Estimates from a network trained on simulations for materials that may not exist

With an ML model of the study of adsorption in HSE06 (starting from r²SCAN+rVV10's structures), we obtain for triclinic AlCo2S4(03-1) surface in No. 2 a hybrid-DFT (HSE06) adsorption energy for *S of 0.2 eV.

Calculations on the (100) surface of BaFeSi in Cmcm with ML-RPBE yield a RPBE-calculated carbon adsorption energy ΔE_C* of 2.6 eV.